ML estimates for possibly hypothetical materials (not simulated directly):

radium manganese antimonide (RaMn2Sb2) (No. 139), Se replacing Ra (Se_Ra) by ML-r2SCAN+rVV10 with HSE06 band edges (remark: further charges may be stable) -> transition level above valence band (+1/0) 0.1 eV
WGeSe4 (Cmm2), Se on Ge's site by ML-HSE06 hybrid DFT (remark: further charges may be stable) -> transition level above valence band (+1/0) 0.2 eV